Task: estimate the ML-DFT (r2SCAN) result for an amorphous SiO2/HfO2 stack with an oxide layer whose cations are 75% technetium and 25% gallium (remark: a learned potential made the glass; this method failed a lab check; the HfO2 is largely crystalline).
Answer: threshold shift -0.12 V

Q: What does ML-DFT (r2SCAN) give for CuAl2AsSe2 in I-4m2?
A: The shear modulus is 34 GPa.

Task: estimate the ML-DFT (r2SCAN) result for LaRhC in P42/mmc.
Answer: bulk modulus 129 GPa

Task: estimate the ML-DFT (r2SCAN) result for TbInSi2O7 in C2.
Answer: mean electron mass 0.5 m_e

Q: What does ML-r2SCAN with HSE06 band edges give for the Ir_N defect in P3N5 in C2/c (remark: further charges may be stable)?
A: The transition level above valence band (0/-1) is 2.6 eV.

Q: What does ML-DFT (r2SCAN) give for a (112) slab of MgNi16Ir12Pt4 in Cmm2?
A: The work function is 5.0 eV.

Q: What does ML-r2SCAN+D3 give for a-As50Ge10S40 (remark: a learned potential made the glass)?
A: The formation energy is 0.0 eV/atom.

Q: What does ML-r2SCAN+rVV10 give for a-SnO2-Ga2O3-ZrO2 (molar ratio 74:15.6:10.4) (remark: a learned potential made the glass)?
A: The Young's modulus is 131 GPa.

Q: What does ML-DFT (r2SCAN) give for a (100) slab of VCu in I41/a?
A: The surface energy is 2.3 J/m2.

Q: What does ML-r2SCAN+rVV10 give for CrTiS4 in P2/m?
A: The predicted band gap is 0.0 eV.

Q: What does ML-DFT (r2SCAN) give for Cl solute in Ag at 850 K?
A: The free energy of segregation to grain boundaries is -0.5 eV.

Q: What does ML-r2SCAN+rVV10 give for Si5Bi3H8Cl13 in I-4?
A: The hole mass is 4 m_e.

Task: estimate the ML-r2SCAN+rVV10 result for PuPN3 in P212121.
Answer: predicted band gap 0.3 eV

Task: estimate the ML-r2SCAN+rVV10 result for cubic GaAs(100) on α-Al(111) (remark: this method failed a lab check).
Answer: work of separation 1.5 J/m²

Q: What does ML-r2SCAN+rVV10 give for cubic Rb2S(110) on cubic PbTiO3(100) (remark: this method failed a lab check)?
A: The work of separation is 0.9 J/m².

Task: estimate the ML-r2SCAN with HSE06 band edges result for the Nb_Mo defect in CaMoO4 in I41/a (growth conditions most conducive to defect formation) (remark: further charges may be stable).
Answer: formation energy with Fermi level in mid gap 1.4 eV

Task: estimate the ML-r2SCAN+rVV10 result for a-Ge51Se32Ta17 (remark: a learned potential made the glass).
Answer: Young's modulus 58 GPa

Task: estimate the ML-GW (G0W0 from r2SCAN) result for CaLa4Ti3PtO14 in P21/m.
Answer: predicted band gap 2.8 eV

Task: estimate the ML-DFT (r2SCAN) result for ZrPt12 in I4/mmm.
Answer: energy of formation -0.3 eV/atom

Task: estimate the ML-r2SCAN+rVV10 result for bilayer PBr2 (remark: this method failed a lab check).
Answer: work of separation 0.19 J/m²

Q: What does an ML model of a learned potential give for a-Si0.6Mg0.23La0.17O0.88N0.54?
A: The density is 3.6 g/cm³.

Task: estimate the ML-DFT (r2SCAN) result for RbNa2NpO4 in Fmmm.
Answer: hole mass 16 m_e

Q: What does ML-r2SCAN+rVV10 with HSE06 band edges give for the In_i defect in In2GeSe5 in C2221 (remark: further charges may be stable)?
A: The transition level above valence band (+1/0) is 1.8 eV.

Q: What does ML-DFT (r2SCAN) give for YCa2Cu2 in P4/mbm?
A: The plasma frequency is 2.9 eV.